Estimated by a model fitted to DFT

One Ni atom in an interstitial position adjacent to Sn at a site normally held by Ga in hexagonal GaN was studied in ML-estimated HSE06 (remark: shallow levels aren't counted), where its energy of the +2/+1 transition above the valence band top equals 1.21 eV. Within ML-HSE06, P on Hf's site next to interstitial F in ferroelectric orthorhombic HfO2 (remark: shallow levels aren't counted) is found to have a thermodynamic charge transition level (0/-2) from the valence band of 4.38 eV. Within estimated HSE06, the Ge_Zn-H_i complex in InGaZnO4 (P2/m) (an ordered alloy) (remark: shallow levels aren't counted) is found to have a +3/+1 ionization level above the VBM of 2.91 eV. A nearest-neighbor pair of interstitial Li and a C atom occupying an Al site in rhombohedral LaAlO3 was studied in ML-HSE06 (remark: shallow levels aren't counted), where its transition level above valence band (-1/-2) equals 5.16 eV. Within ML-predicted HSE06, the Al_W-Mg_W pair in bulk 2H-WSe2 (remark: shallow levels aren't counted) is found to have a transition level above valence band (-2/-3) of 0.88 eV. The nearest-neighbour pair of Ag occupying one Ge site and substitutional Be on the Ge site in tetragonal GeO2 was studied in ML-HSE06 (remark: shallow levels aren't counted), where its +1/0 ionization level above the VBM equals 0.37 eV. Within ML-HSE06, a complex of yttrium in place of one hafnium atom and an extra, interstitial manganese atom in Hf0.5Zr0.5O2 in hafnia's polar orthorhombic form, with Hf and Zr in alternate (001) planes (remark: shallow levels aren't counted) is found to have a +1/0 level relative to the VBM of 2.97 eV. Within surrogate HSE06, a single Ni interstitial immediately neighbouring P at a site normally held by Ti in tetragonal SrTiO3 (remark: shallow levels aren't counted) is found to have a +2/+1 thermodynamic level (from VBM) of 2.87 eV. A Ca_Si substitution beside aluminum substituting for silicon in β-Si3N4 was studied in ML-predicted HSE06 (remark: shallow levels aren't counted), where its transition level above valence band (+1/0) equals 0.32 eV. Within ML-predicted HSE06, K at an interstitial site directly beside an extra Ni atom between lattice sites in diamond (remark: shallow levels aren't counted) is found to have a +1/0 charge-state transition energy above the VBM of 3.19 eV. Within ML-estimated HSE06, substitutional Ni on the Ga site in the first coordination shell of the V_Ga defect in zinc-blende GaAs (F-43m) (remark: shallow levels aren't counted) is found to have a E(-1/-2) − E_VBM of 0.49 eV. Within ML-HSE06, substitutional gallium on the boron sublattice paired with a K_i interstitial in cubic BN (remark: shallow levels aren't counted) is found to have a transition level above valence band (+1/0) of 4.78 eV. Nb on Ga's site next to Si on In's site in In0.5Ga0.5As, with In and Ga in alternate (001) planes (the real alloy is mostly random) was studied in ML-estimated HSE06 (remark: shallow levels aren't counted), where its ε(+3/+1) − E_V equals 0.06 eV. Within surrogate HSE06, a complex of Au replacing a C atom and B at a Si site in 4H-SiC (P63mc) (remark: shallow levels aren't counted) is found to have a thermodynamic 0/-1 level above the valence band of 1.63 eV. Ag on In's site next to Sn on In's site in cubic In2O3 was studied in surrogate HSE06 (remark: shallow levels aren't counted), where its position of the +2/+1 level above the VBM equals 0.23 eV. Within ML-predicted HSE06, Li on Al's site next to interstitial N in wurtzite AlN (remark: shallow levels aren't counted) is found to have a transition level above valence band (+2/+1) of 0.89 eV. A complex of Se on the As sublattice and the Li_Al substitutional defect at nearest-neighbour separation in zinc-blende AlAs was studied in ML-estimated HSE06 (remark: shallow levels aren't counted), where its transition level above valence band (0/-1) equals 0.38 eV. Within estimated HSE, a pair made of interstitial vanadium and interstitial Cu in rutile TiO₂ (remark: shallow levels aren't counted) is found to have a (6+/5+) defect level above the top of the valence band of 0.18 eV. The Hf_Si-N_O pair in orthorhombic Si2N2O was studied in ML-predicted HSE06 (remark: shallow levels aren't counted), where its energy of the +2/0 transition above the valence band top equals 0.64 eV. Within ML-estimated HSE06, the first-neighbour pair formed by Ti at a site normally held by Ga and Na at an interstitial site in monoclinic Ga2O3 (remark: shallow levels aren't counted) is found to have a E(+2/+1) − E_VBM of 3.13 eV. Within ML-HSE06, the Au_Si-Be_i complex in silicon (remark: shallow levels aren't counted) is found to have an energy of the +1/0 transition above the valence band top of 0.48 eV. B on Si's site next to Na on Si's site in α-quartz SiO2 was studied in ML-HSE06 (remark: shallow levels aren't counted), where its thermodynamic charge transition level (-1/-2) from the valence band equals 3.25 eV. The nearest-neighbour configuration of the Si-on-O substitution and the Ge_Zr substitutional defect in monoclinic ZrO2 (P21/c) was studied in ML-estimated HSE06 (remark: shallow levels aren't counted), where its transition level above valence band (0/-2) equals 3.41 eV. Within ML-HSE06, the O vacancy beside Mn in place of one Hf atom in hafnon (HfSiO4) (remark: shallow levels aren't counted) is found to have a +3/+2 level relative to the VBM of 0.26 eV. Within ML-estimated HSE06, a nearest-neighbor pair of a missing O atom and Mg replacing a Sn atom in rutile SnO2 (remark: shallow levels aren't counted) is found to have a ε(+1/0) − E_V of 0.57 eV. Within ML-predicted HSE06, the first-neighbour pair formed by Al occupying one Zn site and the Nb-on-Zn substitution in zinc-blende ZnS (remark: shallow levels aren't counted) is found to have a (+2/+1) level measured from the valence band maximum of 2.12 eV. Sn on the Ga sublattice in the first coordination shell of S occupying one P site in 3C-GaP was studied in ML-predicted HSE06 (remark: shallow levels aren't counted), where its +2/0 level, VBM-referenced equals 1.79 eV. Within ML-estimated HSE06, a complex of one P atom in place of a host O atom and Sn substituting for Zn at nearest-neighbour separation in wurtzite ZnO (remark: shallow levels aren't counted) is found to have a transition level above valence band (+2/+1) of 0.36 eV. A single N interstitial directly beside one Mg atom in place of a host Ce atom in ceria (CeO2) was studied in ML-HSE06 (remark: shallow levels aren't counted), where its +1/0 charge-state transition energy above the VBM equals 1.77 eV. A S atom occupying a Sb site paired with a Na atom at an interstitial site in zinc-blende GaSb was studied in ML-predicted HSE06 (remark: shallow levels aren't counted), where its transition level above valence band (+2/0) equals 0.4 eV. Within ML-predicted HSE06, interstitial H next to interstitial vanadium (V, which isn't a vacancy) in zinc-blende CdTe (F-43m) (remark: shallow levels aren't counted) is found to have a transition level above valence band (+1/0) of 0.88 eV. P on As's site next to a vacancy of B in zinc-blende BAs was studied in ML-predicted HSE06 (remark: shallow levels aren't counted), where its transition level above valence band (0/-1) equals 0.57 eV.